# Estimates from a network trained on simulations for materials that may not exist (not simulated directly)

hexagonal BBa$_3$O$_3$Sb (space group P6$_3$/mmc, no. 194) by ML-HSE06 => electronic contribution to the dielectric constant 4.9
NaAgCoBr4 (space group #158) by ML-HSE06 => electronic contribution to the dielectric constant 3.4
orthorhombic Al$_2$FeO$_{12}$Ta$_3$ (space group Pmma, no. 51) by ML-r2SCAN => clamped-ion permittivity ε$_∞$ computed with the r2SCAN functional 5.1
BeAl2Te4 (space group I-4) by ML-r2SCAN => electronic contribution to the dielectric constant 7.2
orthorhombic CaHfN$_2$ (space group Pnnm, no. 58) by ML-HSEsol => electronic contribution to the dielectric constant 6.9
orthorhombic La$_9$NbO$_{21}$Ta$_2$ (space group Pnma, no. 62) by ML-HSE06 => electronic contribution to the dielectric constant 4.1
cubic BeCd$_7$Te$_8$ (space group F$\bar{4}$3m, no. 216) by ML-r2SCAN => electronic contribution to the dielectric constant 7.5
trigonal F$_6$MgSnTi (space group P$\bar{3}$1c, no. 163) by ML-r2SCAN+U and HSE06 => electronic contribution to the dielectric constant 2.5
orthorhombic AsCa$_2$SbZn (space group Cmc2$_1$, no. 36) by ML-r2SCAN and r2SCAN+rVV10 => electronic contribution to the dielectric constant 10
monoclinic Al$_2$Li$_2$S$_6$Si (space group Cc, no. 9) by ML-r2SCAN => electronic contribution to the dielectric constant 4.1
tetragonal Fe$_6$MoO$_{18}$W$_2$ (space group P4/mmm, no. 123) by ML-PBEsol+U => electronic contribution to the dielectric constant 7.7
CuCo4GaSe8 (space group F-43m) by ML-r2SCAN => electronic contribution to the dielectric constant 16
orthorhombic HO$_5$PZn$_2$ (space group Pmn2$_1$, no. 31) by ML-r2SCAN => electronic contribution to the dielectric constant 2.9
trigonal Ac$_4$Ba$_3$O$_{22}$Ta$_2$Ti$_4$ (space group P$\bar{3}$m1, no. 164) by ML-HSE06 => electronic contribution to the dielectric constant 4.7
tetragonal Ba$_8$O$_{24}$Sb$_4$Zr$_3$ (space group I4/mmm, no. 139) by ML-HSE06 => electronic contribution to the dielectric constant 4.0
MgGaCrTe4 (space group Imma) by ML-r2SCAN+U and HSE06 => electronic contribution to the dielectric constant 10
monoclinic K$_2$O$_{12}$TeW$_3$ (space group P2$_1$/c, no. 14) by ML-r2SCAN => clamped-ion permittivity ε$_∞$ computed with the r2SCAN functional 4.1
orthorhombic ordered Mg$_{0.8}$Cd$_{0.2}$S (space group Cmc2$_1$, no. 36) by ML-r2SCAN => clamped-ion permittivity ε$_∞$ computed with the r2SCAN functional 4.1
Sc4Zn2SnO10 (space group Imma) by ML-r2SCAN => electronic contribution to the dielectric constant 4.1
tetragonal In$_6$Mg$_2$Te$_{12}$Zn (space group I$\bar{4}$, no. 82) by ML-r2SCAN => clamped-ion permittivity ε$_∞$ computed with the r2SCAN functional 7.9
tetragonal Ag$_2$MgO$_2$ (space group P4$_1$2$_1$2, no. 92) by ML-r2SCANh => electronic contribution to the dielectric constant 5.1
Ba3SrTi4O12 (space group P3) by ML-HSE06 => electronic contribution to the dielectric constant 4.8
La4H8Cl2CeO3 (space group C2/c) by ML-r2SCAN+rVV10 and HSE06 => electronic contribution to the dielectric constant 5.0
monoclinic N$_6$Ra (space group P2$_1$/m, no. 11) by ML-HSE06, on the structure from r2SCAN+rVV10 => electronic contribution to the relative permittivity at the HSE06 level 2.9